Machine-learning estimates, not calculations

beta-Si3N4 (space group P63/m), Mg on Si's site next to interstitial N / surrogate HSE06 hybrid DFT / E_bind (> 0 is attractive) for (Mg(Si)-Nᵢ)• formed from Mg(Si)× + Nᵢ• 2.56 eV